Estimated by a model fitted to DFT

- P4/mmm FePt(101) deposited on R3̄m CuGaO₂(112̄0): ML-estimated r²SCAN+rVV10 (remark: this method failed a lab check: work of separation) interface separation energy 1.5 J/m2
- Fm3̄m Al(111) deposited on R3̄m Sr₃P₂O₈(011̄2): ML-estimated r²SCAN+rVV10 (remark: this method failed a lab check: work of separation) interface separation energy 0.8 J/m2
- I4/mcm CoSn2(101) on P63/mcm Y5Si3(10-10): ML-estimated r²SCAN+rVV10 interface separation energy 2.4 J/m2
- P2/c ScTaO₄(110) deposited on Fm3̄m LiCl(100): ML-estimated r²SCAN+rVV10 interface separation energy 0.5 J/m2
- I4̄2d AgGaSe₂(101) deposited on Pm3̄m BaSnO₃(110): ML-estimated r²SCAN+rVV10 interface separation energy 0.7 J/m2
- Ce(001) on V2C(111) (ζ-Fe2N structure): ML-estimated r²SCAN+rVV10 (remark: this method has passed no lab check, and failed one on pairs that react) work of interfacial separation per unit area 3.2 J/m2
- I4/mmm Y₂BiO₂(103) deposited on P6₃/mcm Zr₅Si₃(101̄1): ML-estimated r²SCAN+rVV10 interface separation energy 2 J/m2